crystal; symmetry; system; functional; remark; result
K4Zn2GeSi; Amm2; -; ML-r2SCAN; -; rigidity modulus 11.1 GPa
MoTe2(001) (P2_1/m)/VH2(111) (Fm-3m), fit 2; -; -; ML-r2SCAN+rVV10; this method failed a lab check; ideal work of separation (W_sep) 0.62 J/m2
CuPd(110) on LaInO3(010) (orthorhombic perovskite structure); -; -; ML-r2SCAN+rVV10 with HSE06 band edges; -; electron Schottky barrier 2.35 eV
Nb3Ta2Ge3N; P6_3/mcm; (11-20) surface plane; ML-r2SCAN+rVV10; -; work function φ 4.58 eV
Be3Pt on amorphous Al2O3; -; -; ML-r2SCAN; a learned potential made the glass; unrelaxed W_sep 2.92 J/m2
K2PrSbS4; P-1; S interstitial, growth conditions most conducive to defect formation; ML-r2SCAN+rVV10 with HSE06 band edges; further charges may be stable; midgap formation energy 0.77 eV
Ba2DyBiO6; Fm-3m; Dy-on-Bi antisite defect; ML-DD-RSH-CAM; "further charges may be stable; 4f levels left out"; donor level (+1/0) above Ev 1.51 eV
W12Ge3Si; Pmmm; -; ML-r2SCAN; -; Drude plasma energy ħΩ_p 4.88 eV
Zr2PS2 homobilayer; -; -; ML-r2SCAN+rVV10; this method failed a lab check; work of adhesion (Wad) 0.327 J/m2
CuAl2 on ZnS(001); -; -; ML-r2SCAN with HSE06 band edges; this method failed a lab check; electron Schottky barrier 1.01 eV
Li3Ag2Zn4; P-3m1; neutral Li vacancy defect, Li-rich; ML-r2SCAN; -; formation enthalpy 0.99 eV
amorphous aluminum silicon oxynitride (Si/(Al+Si) = 0.42, N/(N+O) = 0.39); -; -; an ML model of a learned potential; -; ρ_mass 2.86 g cm⁻³
silver tetrafluoroaurate; I4/mcm; Au vacancy defect, growth conditions most conducive to defect formation; ML-r2SCAN with HSE06 band edges; further charges may be stable; midgap formation energy 1.50 eV
amorphous Si69Y15B10Al6 oxynitride with 59% N; -; -; ML-r2SCAN+rVV10; a learned potential made the glass; Young's modulus 152 GPa
Si8H21C4O6; C2; -; ML-r2SCAN+rVV10; -; estimated energy band gap 5.38 eV
Ra3CuTa2O9; P-3m1; -; ML-r2SCAN+U; -; electron effective mass 5.3 mₑ